Machine-learned estimates follow: all values approximate what the named method would give, and none is a calculation or measurement. Some random noise has been added.

Using surrogate HSE06, we find that the pairwise binding energy for a single Al interstitial next to an extra Pd atom between lattice sites in germanium (remark: all defects neutral) is about 1.0 eV.
Next is SiGe, ordered as zinc blende (the real alloy is random) with an interstitial Co atom sitting right next to a single Ga atom replacing Si (remark: all defects neutral), where surrogate HSE06 puts the pairwise binding energy at about 1.2 eV.
Turning to a pair of adjacent defects in SiGe (F-43m) comprising substitutional Sr on the Si site and Zn occupying one Ge site, the surrogate HSE06 neutral-state binding energy amounts to about 1.67 eV.
Property: neutral complex binding energy; system: SiGe with a single Ag interstitial sitting right next to the H_Ge substitutional defect; surrogate HSE06 value: about 3.0 eV.
Surrogate HSE06 predicts the binding energy (cost of moving the two defects far apart, all species neutral) for the first-neighbour pair formed by one Sc atom in place of a host Si atom and one O atom in an interstitial position in SiGe, ordered as zinc blende (the real alloy is random) to be 1.02 eV.
For reference, the surrogate HSE06 capture energy (drop in energy on adding one neutral interstitial to the neutral cluster) for germanium containing Pt at an interstitial site attached to a complex of one vacancy and two As on adjoining lattice sites is 3.2 eV.
Estimated pairwise binding energy for the nearest-neighbour pair of the Sn-on-Si substitution and Be on the Ge sublattice in SiGe (F-43m) (remark: all defects neutral) (surrogate HSE06): 0.22 eV.
For the interstitial trapping energy (energy before capture minus energy after, neutral charge states throughout) for a vacancy whose nearest neighbours include three Be in Ge after capturing Mn at an interstitial site, the surrogate HSE06 value is 2.1 eV.
If you need the pair binding energy (energy of the isolated neutral defects minus that of the neutral pair) for interstitial Hf and substitutional Al on the Ge site side by side in SiGe, ordered as zinc blende (the real alloy is random), surrogate HSE06 gives about 1.2 eV.
